Estimated by a model fitted to DFT

{"formula": "Si", "case": "palladium on a lattice site adjacent to nickel at an interstitial site", "xc": "ML-estimated HSE06 hybrid DFT", "remark": "shallow levels aren't counted", "transition level above valence band (+1/0) [eV]": 0.27}
{"formula": "wurtzite ZnO", "sg": "P63mc", "case": "C on O's site next to Nb on Zn's site", "xc": "ML-estimated HSE06 hybrid DFT", "remark": "shallow levels aren't counted", "transition level above valence band (+2/+1) [eV]": 1.94}
{"formula": "monoclinic HfO2", "sg": "P21/c", "case": "niobium substitutional on hafnium adjacent to a tantalum substitutional on hafnium", "xc": "ML-predicted HSE06 hybrid DFT", "remark": "shallow levels aren't counted", "transition level above valence band (-1/-2) [eV]": 5.38}